Machine-learning estimates, not calculations

Q: What does estimated r²SCAN+rVV10 give for the cubic LuMg(100)/tetragonal YSi$_2$(001) interface?
A: The work of separation is 3.16 J/m².